compound, space group, functional, energy at which direct absorption first reaches 1 per micrometre [eV]
Ba2CdO2I2, C2/m, ML-r²SCAN+rVV10 shifted to the HSE06 gap, 4.59
Ba2InGaO5, Cmc2_1, ML-r²SCAN shifted to the HSE06 gap, 4.01
Er2MoO5, C2/m, ML-r²SCAN shifted to the HSE06 gap, 1.55
Ba3Sb2O, Pbam, ML-r²SCAN+rVV10 shifted to the HSE06 gap, 1.35
Np3AsH3Br2Cl3, P2_1/c, ML-r²SCAN+rVV10 shifted to the HSE06 gap, 2.69
Tl2ZnPdF6, Fm-3m, ML-r²SCAN+U shifted to the HSE06 gap, 3.49
C15H8Si3NO2, Cc, ML-r²SCAN+rVV10 shifted to the HSE06 gap, 2.51
H16C21OF2, C2, ML-r²SCAN+rVV10 shifted to the HSE06 gap, 3.74
BaCu2WSeS3, P1, ML-r²SCAN shifted to the HSE06 gap, 1.68
BaCe2BiPN14, P1, ML-r²SCAN shifted to the HSE06 gap, 1.89
CdAg2MoAs2O8, P-1, ML-r²SCAN shifted to the HSE06 gap, 2.59
Li3(HSO4)(SO4), P21/c, ML-r²SCAN shifted to the HSE06 gap, 9.13
B12H9NO3S2, P-1, ML-r²SCAN+rVV10 shifted to the HSE06 gap, 4.25
Na4GaPaO6, I4_1/amd, ML-r²SCAN shifted to the HSE06 gap, 5.50
Li2GeSeS2, Cmc2_1, ML-r²SCAN shifted to the HSE06 gap, 3.47
TlHICl, Pm, ML-r²SCAN+rVV10 shifted to the HSE06 gap, 3.67